ML estimates for possibly hypothetical materials (not first-principles results):

compound	functional	unrelaxed W_sep [J/m²]
Au(111)/1L-ZrS3 junction	ML-r2SCAN+rVV10	0.53